Properties predicted by machine learning for known or invented materials.

With ML-DFT (r2SCAN), we obtain for Ca21Mg7Bi4 (Cmcm, #63) a Drude plasma frequency of 1.60 eV.

Calculations on Ca6GaSb2 (P-62m) with ML-r²SCAN+rVV10 yield a Drude plasma frequency of 1.23 eV.

With ML-DFT (r2SCAN), we obtain for SnPdRu3Rh4 (Fmm2, #42) a Drude plasma frequency of 4.08 eV.

With ML-DFT (r2SCAN), we obtain for Ba2CuAu3Al4 (P-4m2, #115) a Drude plasma frequency of 4.20 eV.

Calculations on Ca2Pd3Si2 (C2/m) with ML-DFT (r2SCAN) yield a Drude plasma frequency of 3.80 eV.

With ML-DFT (r2SCAN), we obtain for Sc6InAl5 (P-3m1) a Drude plasma frequency of 3.18 eV.

With ML-DFT (r2SCAN), we obtain for K2PtIn (P4/nmm, #129) a Drude plasma frequency of 3.31 eV.

Calculations on Y3Ga6Cu6Ni4Rh6 (I4/mmm, #139) with ML-DFT (r2SCAN) yield a Drude plasma frequency of 3.16 eV.

Calculations on Sr3Ti6Mn3Mo3Au2 (P4mm, #99) with ML-DFT (r2SCAN) yield a Drude plasma frequency of 2.53 eV.

Calculations on Mg4Zn4Ru (R-3, #148) with ML-DFT (r2SCAN) yield a Drude plasma frequency of 4.08 eV.

With ML-r²SCAN+rVV10, we obtain for TaSe3 (C2/m, #12) a Drude plasma frequency of 2.30 eV.

With ML-DFT (r2SCAN), we obtain for MoFe14Si (Cmmm) a Drude plasma frequency of 3.41 eV.

With ML-DFT (r2SCAN), we obtain for YPt3Mg2 (P6/mmm) a Drude plasma frequency of 5.23 eV.

With ML-DFT (r2SCAN), we obtain for ordered Ba1.5Sr1.5CuO5 (P-6m2, #187) a Drude plasma frequency of 1.25 eV.

Calculations on Ca2Ni3Zn4In (P-4m2) with ML-DFT (r2SCAN) yield a Drude plasma frequency of 4.73 eV.

With ML-DFT (r2SCAN), we obtain for Y3Bi2Al2N3 (I4/mmm, #139) a Drude plasma frequency of 2.70 eV.

With ML-DFT (r2SCAN), we obtain for Ca2YMg5 (I4/mmm) a Drude plasma frequency of 3.97 eV.

Calculations on Co9SnBi2N3 (P4/m, #83) with ML-DFT (r2SCAN) yield a Drude plasma frequency of 2.23 eV.

Calculations on CrGe (Amm2, #38) with ML-DFT (r2SCAN) yield a Drude plasma frequency of 2.03 eV.

With ML-DFT (r2SCAN), we obtain for SmTe (Fm-3m, #225) a Drude plasma frequency of 5.87 eV.

Calculations on ScZn2Ga6Ni6Sn (Cm, #8) with ML-DFT (r2SCAN) yield a Drude plasma frequency of 4.30 eV.

Calculations on Sr2Pt3Al4Si (P-4m2, #115) with ML-DFT (r2SCAN) yield a Drude plasma frequency of 4.51 eV.

With ML-DFT (r2SCAN), we obtain for CeRuSi4 (Cmcm, #63) a Drude plasma frequency of 2.51 eV.

With ML-DFT (r2SCAN), we obtain for La8Pt2Ag (C2/m, #12) a Drude plasma frequency of 2.28 eV.